## Zr$_{5}$CSb$_{3}$ (#193)
ML-r²SCAN results
Young's modulus: 169 GPa

## Mo-terminated strontium molybdate(IV) (001) (cubic perovskite type) with an iridium(111) overlayer
ML-r2SCAN+rVV10 results
remark: this method failed a lab check
contact angle: 95 degrees